These calculated values have been blurred a little, so none is exact

Compound; Case; Functional; Remark; Result
wurtzite ZnO; lithium replacing a zinc atom paired with a Li_i interstitial; approximate HSE06; Li_Zn probably holds its hole too weakly here; binding energy when E_F lies at the conduction band's bottom 0.82 eV
4H-SiC; H_i interstitial beside substitutional Be on the Si sublattice; approximate HSE06; -; pair binding energy (Be_Si(-1) + H_i(+1) → Be_Si–H_i(0)) 1.93 eV